The following values are all machine-learning estimates of the named functional's results, rather than calculations or measurements. Some random noise has been added.

ML-predicted HSE06 predicts the interstitial trapping energy for Si (Fd-3m) containing an extra Hf atom between lattice sites attached to the vacancy-dopant cluster SV (remark: all defects neutral) to be 3.0 eV.
Going by ML-predicted HSE06, the neutral binding energy (referenced to the two isolated neutral defects, positive if pairing is favoured) for Sr on the Si sublattice in the first coordination shell of the Ni interstitial in silicon should be 2.4 eV.
The ML-predicted r2SCAN functional places the relaxed work of separation (cost per unit area of detaching the film, with the impurity on the more favourable face) for Pt(111) bonded to pseudobrookite-type Ta3N5(110) with Al at a coverage of 0.81 ML in between (remark: not checked against measurements) at 1.6 J/m2.
Turning to the Y-on-Ge substitution and the Mo_i defect side by side in Ge, the ML-predicted HSE06 neutral-pair binding energy amounts to 2.4 eV.
Using ML-predicted r2SCAN+rVV10, we find that the separation energy per unit area (after relaxation, impurity kept on the side that minimizes the energy) for NiAl(110) deposited over 1.1e15 atoms/cm² of H on N-ended TaN(10-12) (tungsten carbide structure) (remark: this method has passed no lab check, and failed one on pairs that react) is 1.2 J/m².
We report the ML-predicted r2SCAN+rVV10 work of separation (relaxed, with the impurity staying on whichever surface gives the lower energy) for the interface between Ru(0001) and fluorite-type SrF2(110) containing C impurities at 5.3e14 cm⁻² (remark: this method failed a lab check: a work of adhesion's change between two substrates) as about 0.74 J/m2.
In the ML-predicted r2SCAN description of substitutional N on the Si site at the interface between NbIr (relaxed from COD 2310164) and Si(001) (remark: an idealized interface), the segregation energy (final minus initial energy as the dopant leaves the semiconductor interior for the best interface site) is -3.22 eV.
If you need the neutral-state binding energy for a pair of adjacent defects in ZnSe (F-43m) comprising a single Sb atom replacing Zn and a single Cu interstitial, ML-predicted HSE06 gives 0.84 eV.
Our ML-predicted HSE06 estimate of the binding energy (drop in energy from two distant neutral defects to one neutral pair) for a pair of adjacent defects in monolayer WS2 comprising the Ba-on-W substitution and an extra Ta atom on the monolayer is 7.4 eV.
Note on an interstitial Co atom immediately neighbouring Ag occupying one Hf site in HfZrO4: defect binding energy (pair and separate parts all uncharged, positive means bound) with ML-predicted HSE06 is about 5.9 eV.
The ML-predicted r2SCAN result for the relaxed separation work of In(101) deposited over 7.7e14 atoms/cm² of Cl on β-gallia-type Al2O3(100) (remark: not checked against measurements) is about 0.06 J/m2.
The ML-predicted HSE06 neutral complex binding energy for an extra O atom between lattice sites adjacent to Nb at an interstitial site in zinc-blende AlAs is about 2.21 eV.
Checked the ML-predicted r2SCAN+rVV10 work of separation (relaxed separated slabs minus the joined interface, per unit area, with the impurity on its preferred side) for RuB2(110) (ruthenium diboride structure) covered first with an amount of S equivalent to 1/3 ML and then with Sn(100) (remark: this method has passed no lab check, and failed one on pairs that react) and got 1.15 J/m².
The value we adopt for the ML-predicted r2SCAN interfacial work of separation of the Au(001)/CuAl2-type Ta2B(101) boundary decorated with N at an areal density of 7.7 nm^-2 (remark: not checked against measurements) is about 1.2 J/m².
We consider Ti at an interstitial site as a nearest neighbour of a single Fe interstitial in WSe2 (P63/mmc), for which the ML-predicted HSE06 pair stabilization energy (energy saved by combining two neutral defects into a neutral complex) is 2.0 eV.
In this work, the pair binding strength (energy by which the neutral pair lies below its separate neutral constituents) for an extra S atom between lattice sites and a single Li interstitial side by side in SrTiO3 at the ML-predicted HSE06 level is 2.46 eV.
ML-predicted HSE06 | the nearest-neighbour pair of Bi at a site normally held by N and an extra Zr atom between lattice sites in wurtzite GaN | complex binding energy (sum of the two neutral formation energies minus that of the neutral pair) | 0.45 eV
